Every entry in this file is a machine-learned estimate of what the listed functional would return, not a calculated or measured result. Some random noise has been added.

For a single S interstitial at the interface between TiN and Ge(001) (remark: an idealized interface), ML-estimated r2SCAN gives the segregation energy as -4.9 eV.
The ML-estimated r2SCAN value of the interfacial dopant segregation energy for Cr3Ga on Si(111) with substitutional Ge on the Si site at the interface (remark: an idealized interface) is 0.09 eV.
When a single P atom replacing Si at the interface of SiGe(110) with an overlayer of V3Si (remark: an idealized interface) is treated with ML-estimated r2SCAN, the segregation energy (energy change on moving the dopant from inside the semiconductor to its most stable interface site) is -1.6 eV.
[ML-estimated r2SCAN] The bulk-to-interface segregation energy for the LuSi/SiGe(001) heterointerface hosting N substituting for Si (remark: an idealized interface) is -1.7 eV.
Using ML-estimated r2SCAN, we find that the segregation energy per dopant atom for the N-on-Si substitution where TiAl3 (D022) meets Si(001) (remark: an idealized interface) is about -2.5 eV.
In ML-estimated r2SCAN, the dopant segregation energy (positive if the dopant prefers the semiconductor interior to every interface site) associated with a substitutional Zn atom at the Si(001) face beneath a layer of Au2Ga (remark: an idealized interface) is -1.68 eV.
Result for a single Ni interstitial at the interface of TaS2 on Si(001) (remark: an idealized interface), ML-estimated r2SCAN level, bulk-to-interface transfer energy (dopant energy at the best interface site minus that in the semiconductor): -1.3 eV.
For the interface segregation energy (referenced to the dopant inside the semiconductor, negative if the best interface site attracts it) for a single N atom replacing Si at the buried interface of Zr2Cu (relaxed from COD 1524981)-covered Si(111) (remark: an idealized interface), the ML-estimated r2SCAN value is about -2.9 eV.
Using ML-estimated r2SCAN, we find that the bulk-to-interface transfer energy (dopant energy at the best interface site minus that in the semiconductor) for Mo on Si(110) with substitutional Mg on the Si site at the interface (remark: an idealized interface) is -3.1 eV.
